# ML estimates (not calculations)

We ran ML-DFT-r2SCAN on amorphous Co$_{81}$Ta$_8$Si$_6$P$_5$ alloy (at.%) (remark: a learned potential made the glass) and found that its formation energy per atom is -0.02 eV/atom.
When ZrSc$_4$Sn$_5$O$_{18}$ (space group Cm) is calculated with ML-DFT-r2SCAN, the electron effective mass m* is 0.45 mₑ.